Values estimated by a neural network for real and hypothetical materials.

C11H9BrO4 (102) surface [P21, #4], from the bulk band edges
functional: ML-DFT-r2SCAN
ionization potential: 5.93 eV